trigonal RbZn₂F₆ [P3̄1m, No. 162] was studied in ML-HSE06, where its estimated VBM–CBM gap equals 0.00 eV.
triclinic Pd₄Te₃Br₄ [P1̄, No. 2] was studied in ML-r2SCAN+rVV10, where its hole mass equals 1.74 mₑ.
Within ML-HSE06, tetragonal Ba₃CaV₂As₂P₆ [I4̄2d, No. 122] is found to have an ion-clamped dielectric constant of 10.8.
monoclinic Cu₄Fe₂O₅ [Pc, No. 7] was studied in ML-r2SCAN, where its isotopically pure average lattice thermal conductivity at room temperature (r2SCAN, BTE) equals 2.46 W/m·K.
monoclinic Ce₃Ti₃Cu₄Mo₁₀O₁₃ [C2/m, No. 12] was studied in ML-r2SCAN, where its estimated VBM–CBM gap equals 0.00 eV.
Sr2CuRuO6 [P21/m] was studied in ML-r2SCAN, where its compression modulus equals 136 GPa.
the β-AlGaO₃/β-Ga₂O₃ interface (substrate: β-Al₁.₂₅Ga₀.₇₅O₃(010)) was studied in an ML model of a dielectric-dependent hybrid + spin-orbit coupling (remark: this method failed a lab check), where its band offset CBM(β-Ga₂O₃) − CBM(β-AlGaO₃) equals -1.18 eV.
Within ML-r2SCAN, the (10-17) surface of SrPd2Ge [R-3m] is found to have a γ_surf of 0.95 J/m2.